Predictions of a model fitted to DFT for possibly hypothetical materials (not calculations).

Within ML-r2SCAN, the (001) face of monoclinic KCa2Sn4Hf8O24 (C2/m, #12) is found to have an E_vac − EF of 4.64 eV.